Machine-learning estimates for known or invented materials (not first-principles results).

ML-r2SCAN+rVV10 run on Tl₂Ni₃S₄(131) surface in Fmmm finished: valence band maximum below the vacuum level = 4.83 eV